Properties predicted by machine learning for materials that may not exist (not calculations).

compound & functional & result \\
\hline
wolframite NiWO4(010) grown on tetragonal CuInSe2(103) & ML-r2SCAN+rVV10 with HSE06 band edges & Ev(NiWO4) - Ev(CuInSe2) -2.06 eV \\
K deposited on InAlP2(001) & ML-DFT-r2SCAN & interface energy E_int -0.10 J m-2 \\